Surrogate-model predictions

4H-SiC, Mg on Si's site next to interstitial Fe by ML-estimated HSE06 => binding energy (positive if they attract) (Mg_Si(-2) + Fe_i(+1) → Mg_Si–Fe_i(-1)) 1.67 eV
polar orthorhombic HfO2, O vacancy paired with interstitial Ni by ML-estimated HSE06 (remark: shallow levels aren't counted) => ε(0/-1) − E_V 5.07 eV